Task: estimate the ML-r2SCAN+rVV10 result for the Mo3Bi (0001) surface (P-3m1, no. 164).
Answer: work function 4.08 eV

Q: What does an ML model of a dielectric-dependent hybrid+SOC give for the interface of β-Ga1.5In0.5O3 with β-In0.25Al0.75GaO3 (substrate: β-Ga2O3(001)) (remark: this method failed a lab check)?
A: The electron barrier from the first layer into the second is 0.78 eV.

Q: What does ML-r2SCAN+rVV10 with HSE06 band edges give for the tetragonal MoSi2 (110)/trirutile ZnSb2O6 (100) interface (remark: this method failed a lab check)?
A: The electron barrier is -0.33 eV.

Q: What does ML-r2SCAN meta-GGA give for SrRh4As3 (Pnma, no. 62)?
A: The bulk modulus is 135 GPa.